| crystal | symmetry | method | remark | result |
|---|---|---|---|---|
| interface of HgCdTe (68.75% Hg) with CdSeTe (75% Te), (001) orientation, at the in-plane lattice constant of CdTe | - | ML-HSE06+SOC | this method failed a lab check | valence band step from CdSe₀.₂₅Te₀.₇₅ to Hg₀.₆₈₇₅Cd₀.₃₁₂₅Te 0.4 eV |
| I41md NbP(001) on P-43m Cu3TaS4(110) | - | ML-r2SCAN+rVV10 | this method failed a lab check | ideal work of separation 2.4 J/m² |
| trigonal Na₂OsCdH₆ | P-3m1 | ML-r²SCAN | - | conduction-band effective mass 0.7 mₑ |
| Cd2Se3S | Pc | ML-r2SCAN+rVV10 | - | enthalpy of formation -0.5 eV per atom |